Compound	Functional	Remark	Barrier height Φ_Bn [eV]
PtCoO2 (0001) [R-3m] contact to BaZrN2 (001) [P4/nmm]	ML-r²SCAN+rVV10 with HSE06 band edges	this method failed a lab check	0.71